Formula; Space group; Theory; Plasma frequency [eV]
monoclinic Pt4Sc2Y3; P21/c; ML-r2SCAN; 2.00